Estimates, from a fitted model

Columns: ML-estimated bandgap [eV]; ML-estimated coefficient of linear thermal expansion [10⁻⁶/K]; ML-estimated average volume per atom [Å³]
Al0.97Ga0.03As0.533Sb0.467 | 1.65 4.6 25.4
Ag1 S3 V1 | 0.61 16 17.62
TaCu3Se0.71S3.29 (P-43m) | 2.68 10 20.4
Cs1 Nd2 O6 Pt1 (P21/c, #14) | 2.18 12 15.49
Ba2As0.68Sb1.32S5 | 1.81 16 27.8
Ba1 Cu1 Pr1 Se3 | 1.90 15 26.7
Cd0.07In0.97Te0.03As0.93 | 0.53 5.3 28.1
Se0.25Te0.75I4 | 1.26 37 42.2